# Output of a DFT surrogate

Tl₂Rh₅O₁₀ (P1̄)
functional: ML-HSE06
predicted band gap: 0.06 eV

P15H (P2/m)
functional: ML-HSE06
predicted band gap: 1.80 eV